| Formula | Symmetry | Functional | Elastic shear modulus [GPa] |
|---|---|---|---|
| Na₄Mn₈Fe₃AlO₁₆ | No. 115 | ML-r2SCAN+U | 32.0 |